These calculated values have been blurred a little, so none is exact

crystal & space group & case & theory & result \\
\hline
alpha-Al$_2$O$_3$ & R-3c & ($\mathrm{Cl_{O}}$–$\mathrm{F_{O}}$) defect complex & approximate HSE06 hybrid DFT & binding energy (energy released on pairing) for $\mathrm{Cl_{O}}^{+}$ + $\mathrm{F_{O}}^{-}$ ⇌ ($\mathrm{Cl_{O}}$–$\mathrm{F_{O}}$)$^{0}$ 1.21 eV \\
o-HfO$_2$ & Pca2$_1$ & ($\mathrm{La_{Hf}}$–$\mathrm{V_{O}}$) defect complex & approximate HSE06 hybrid DFT & (+/0) defect level above the top of the valence band 3.71 eV \\